CsN(100) [Fm-3m] on hexagonal GaN(11-20) | ML-r2SCAN+rVV10 with HSE06 band edges (remark: this method failed a lab check) | Φ_Bn: 0.46 eV
cubic Cu(111) on tetragonal BaZrN2(001) | ML-r2SCAN+rVV10 with HSE06 band edges (remark: this method failed a lab check) | Φ_Bn: 1.20 eV
tetragonal Pa(101) on cubic BaZrO3(100), lattice match 2 | ML-r2SCAN+rVV10 with HSE06 band edges (remark: this method failed a lab check) | Φ_Bn: 0.52 eV
cubic Mo3Ga(110) on rhombohedral Al2O3(0001) | ML-r2SCAN+rVV10 with HSE06 band edges (remark: this method failed a lab check) | Φ_Bn: 3.88 eV